# Machine-learning estimates for real and hypothetical materials (not simulated directly)

[ML-r2SCANh] trigonal Ba4Ta2O9 [No. 165]: electronic permittivity = 3.6
[ML-DFT-HSE06] trigonal NaGaW3O11 [No. 156]: electronic permittivity = 3.9